Sr6Pt2In in Immm, No. 71; ML-r2SCAN meta-GGA; rigidity modulus 14.0 GPa